Surrogate-model predictions

formula & method & remark & ideal work of separation (W_sep) [J/m²] \\
\hline
Pm-3m YAg(100) on I-4 ZnGa2S4(100) & ML-estimated r2SCAN+rVV10 & this method failed a lab check: work of separation & 2.9 \\
Ag2O3 (110) (Fdd2)/TiO2 (110) (P42/mnm) & ML-estimated r2SCAN+rVV10 & - & 1.2 \\
AlAs (110) (F-43m)/SiGe (110) (F-43m) & ML-estimated r2SCAN+rVV10 & - & 2.4 \\
Pd2Si (10-10) (P-62m)/Bi2Ru2O7 (111) (Fd-3m) & ML-estimated r2SCAN+rVV10 & - & 2.3 \\
PtSn (10-10) (P63/mmc)/CsICl2 (11-20) (R-3m) & ML-estimated r2SCAN+rVV10 & this method failed a lab check: work of separation & 0.3 \\
V3Ge (100) (Pm-3n)/Ti3Al (10-10) (P63/mmc) & ML-estimated r2SCAN+rVV10 & - & 4.5 \\
P63/mmc NbSe2(0001) on Imma Zn2SnO4(101) [spinel (111)] & ML-estimated r2SCAN+rVV10 & this method failed a lab check: work of separation & 0.7 \\
NbRh3 (100) (Pm-3m)/PrMg (100) (Pm-3m) & ML-estimated r2SCAN+rVV10 & - & 3.9 \\
NdMg2 (100) (Fd-3m)/TiAlN2 (110) (P4/mmm) [rock salt (100)] & ML-estimated r2SCAN+rVV10 & - & 1.6 \\
PaAs (100) (Fm-3m)/Co2FeAl (111) (Fm-3m) & ML-estimated r2SCAN+rVV10 & - & 4.1 \\
Zr3Al3C5 (0001) (P63/mmc)/Nb5Te4 (110) (I4/m) & ML-estimated r2SCAN+rVV10 & - & 1.3 \\
Fe2B (101) (I4/mcm)/Lu (0001) (P63/mmc) & ML-estimated r2SCAN+rVV10 & - & 3.8 \\